Approximate values from a learned model for materials that may not exist (not first-principles results)

MgHf4SnN2 (P-6m2) by ML-r²SCAN -> minimum principal-axis bare plasma energy ħω_p,min 2.37 eV
calcium palladium zinc silicide Ca2PdZn3Si4 (I-4) by ML-r²SCAN -> minimum principal-axis bare plasma energy ħω_p,min 3.23 eV
Mg6Pd2Ag intermetallic (P312) by ML-r²SCAN -> minimum principal-axis bare plasma energy ħω_p,min 6.20 eV
ordered Mg1.5Zn0.5Cu (P4/mmm) by ML-r²SCAN -> minimum principal-axis bare plasma energy ħω_p,min 7.70 eV
Y2InGeNi4 (I-4) by ML-r²SCAN+rVV10 -> minimum principal-axis bare plasma energy ħω_p,min 3.13 eV
Hf2SiZn (P4/mmm) by ML-r²SCAN -> minimum principal-axis bare plasma energy ħω_p,min 3.63 eV
Cd24SiAg7Sn7Au (P2/m) by ML-r²SCAN -> minimum principal-axis bare plasma energy ħω_p,min 3.46 eV
La4RuAu intermetallic (C2/c) by ML-r²SCAN -> minimum principal-axis bare plasma energy ħω_p,min 2.01 eV